Calculated results with some random noise added

Task: estimate the approximate HSE06 result for a complex of S replacing an O atom and a W atom occupying a Hf site in monoclinic HfO2 (P21/c) (remark: a level of S_O–W_Hf may be missing).
Answer: 0/-1 charge-state transition energy above the VBM 4.9 eV